Machine-learning estimates for materials that may not exist:

compound; symmetry; method; highest longitudinal phonon frequency at gamma [cm-1]
C₈H₄Tc₂O₂; P2₁/c; ML-r²SCAN+rVV10; 3062
La3ZnAlS7; P63; ML-r²SCAN; 488
Ho1 K2 O8 P2 Rb1; P-3m1; ML-r²SCAN; 1185
N8 Si5 Zn2; Cc; ML-r²SCAN; 1129
InAsSe3; C2/m; ML-r²SCAN+rVV10; 273
B4 Ga3 O12 Sc1; R32; ML-r²SCAN; 1462
Mg2CdO3; Cc; ML-r²SCAN; 654
Be2 Ga1 N4 Ta1; Imm2; ML-r²SCAN; 949
Ga1 Gd3 Mn1 S7; P6₃; ML-r²SCAN; 390
As1 K1 O5 Sn1; Pm; ML-r²SCAN; 953
F8 O2 P2 Zn1; P-1; ML-r²SCAN+rVV10; 1175
SiC2N6H12Br6; P-1; ML-r²SCAN+rVV10; 3750